Estimated by a model fitted to DFT

## o-HfO2 in Pca2_1, orthorhombic, defect pair of a substitutional yttrium impurity at the hafnium site and a missing hafnium atom
ML-estimated HSE results
association energy for Fermi level at the host's own trapped hole's level (energy cost of separating the pair): 0.74 eV